Estimates for ideal, clean interfaces

Compound & Method & Remark & Work of separation [J m⁻²] \\
\hline
P2$_{1}$/m HfTe$_{3}$(001) on a P4/nmm SnO(001) substrate & surrogate r²SCAN+rVV10 & this method failed a lab check: work of separation & 0.34 \\
P6$_{3}$/mmc Cd(0001) on a P6$_{3}$/mcm Sc$_{5}$Si$_{3}$(0001) substrate & surrogate r²SCAN+rVV10 & - & 2 \\
Fm-3m ZrN(100) on I-42d SiO2(001) & surrogate r²SCAN+rVV10 & this method failed a lab check: work of separation & 1.72 \\
I$\bar{4}$2d CdSnP$_{2}$(101) on a F$\bar{4}$3m GaSb(110) substrate & surrogate r²SCAN+rVV10 & - & 0.92 \\
R3m MoS$_{2}$(0001) on a R3m Sb$_{2}$TeSe$_{2}$(0001) substrate & surrogate r²SCAN+rVV10 & - & 0.3 \\
Pm$\bar{3}$m TiRu(111) on a P6$_{3}$/mmc Na$_{3}$P(10$\bar{1}$0) substrate & surrogate r²SCAN+rVV10 & this method failed a lab check: work of separation & 1.59 \\
Fm$\bar{3}$m NbC(100) on a P2$_{1}$ HfZrO$_{4}$(001) [ferroelectric hafnia (100)] substrate & surrogate r²SCAN+rVV10 & this method failed a lab check: work of separation & 1.8 \\
I4/mcm Mo$_{2}$B(101) on a Cmce Ga(001) substrate & surrogate r²SCAN+rVV10 & - & 3.48 \\
Pm$\bar{3}$m Sc$_{3}$InN(111) on a Fm$\bar{3}$m Cu(110) substrate & surrogate r²SCAN+rVV10 & - & 3.06 \\
I4/m Ti$_{5}$Te$_{4}$(110) on a Pm$\bar{3}$m TbZn(100) substrate & surrogate r²SCAN+rVV10 & - & 1.88 \\
I4/mmm Ba$_{2}$PbO$_{4}$(001) on a P4/nmm BaZrN$_{2}$(001) substrate & surrogate r²SCAN+rVV10 & - & 1.59 \\
Imm2 Cu$_{2}$GeTe$_{3}$(101) on a F$\bar{4}$3m ZnS(111)B substrate & surrogate r²SCAN+rVV10 & this method failed a lab check: work of separation & 0.78 \\
Fm$\bar{3}$m Au(100) on an I4$_{1}$md NbAs(103) substrate & surrogate r²SCAN+rVV10 & - & 1.88 \\
R$\bar{3}$c GaF$_{3}$(10$\bar{1}$4) on a R$\bar{3}$c IrF$_{3}$(10$\bar{1}$4) substrate & surrogate r²SCAN+rVV10 & - & 2.74 \\
P4/nmm ZrSiS(001) on an I$\bar{4}$ ZnAl$_{2}$Se$_{4}$(001) substrate & surrogate r²SCAN+rVV10 & this method failed a lab check: work of separation & 0.28 \\
Pm$\bar{3}$m RbGeI$_{3}$(100) on a F$\bar{4}$3m AlAs(110) substrate & surrogate r²SCAN+rVV10 & - & 0.55 \\
C2/m Pt$_{3}$Si(11$\bar{1}$) on a Pm$\bar{3}$m BaSnO$_{3}$(100) substrate & surrogate r²SCAN+rVV10 & this method failed a lab check: work of separation & 2.03 \\
Pnma PdGe(111) on a R$\bar{3}$m RbDyO$_{2}$(10$\bar{1}$1) substrate & surrogate r²SCAN+rVV10 & this method failed a lab check: work of separation & 1.27 \\
Pnma TiB(001) on a R$\bar{3}$m Y$_{2}$C(0001) substrate & surrogate r²SCAN+rVV10 & - & 2.97 \\
P6/mmm YSi$_{2}$(11$\bar{2}$0) on a Pnma TlAgTe(100) substrate & surrogate r²SCAN+rVV10 & this method failed a lab check: work of separation & 0.79 \\
Pm$\bar{3}$m YPd$_{3}$(100) on a R$\bar{3}$m B$_{13}$C$_{2}$(01$\bar{1}$5) substrate & surrogate r²SCAN+rVV10 & - & 3.7 \\
Fm$\bar{3}$m HfN(100) on a R$\bar{3}$c IrF$_{3}$(10$\bar{1}$1) substrate & surrogate r²SCAN+rVV10 & this method failed a lab check: work of separation & 4.04 \\
P$\bar{4}$m2 AlGaAs$_{2}$(112) [zincblende (110)] on a P4$_{2}$/mnm SnO$_{2}$(100) substrate & surrogate r²SCAN+rVV10 & - & 1.01 \\
Pna2$_{1}$ BiInO$_{3}$(110) on a P2$_{1}$/c NdSe$_{2}$(100) substrate & surrogate r²SCAN+rVV10 & - & 0.84 \\
Cmcm HfTe$_{5}$(021) on a P$\bar{6}$m2 TaN(11$\bar{2}$0) substrate & surrogate r²SCAN+rVV10 & - & 1.8 \\
Im-3m Nb(110) on Fm-3m HgF2(110) & surrogate r²SCAN+rVV10 & this method failed a lab check: work of separation & 4.76 \\
Pnma LaLuO$_{3}$(100) on an Ibam SiS$_{2}$(110) substrate & surrogate r²SCAN+rVV10 & - & 0.3 \\
I4/mcm Hf$_{2}$Si(211) on a P6$_{3}$/mmc Er(0001) substrate & surrogate r²SCAN+rVV10 & - & 2.89 \\
Sb(0001) on top of Mg-ended MgB$_{2}$(0001) (aluminium diboride type) & surrogate r²SCAN+rVV10 & this method has passed no lab check, and failed one on pairs that react & 0.93 \\
P6$_{3}$mc InN(0001)B on a Pmmm KAuO$_{2}$(011) substrate & surrogate r²SCAN+rVV10 & - & 0.84 \\
Cmcm Ta$_{3}$N$_{5}$(001) on a R$\bar{3}$m MgAl$_{2}$Se$_{4}$(0001) substrate & surrogate r²SCAN+rVV10 & - & 0.35 \\
P6/mmm SrPd$_{5}$(11$\bar{2}$1) on an I4/mcm CoSn$_{2}$(110) substrate & surrogate r²SCAN+rVV10 & - & 2.55 \\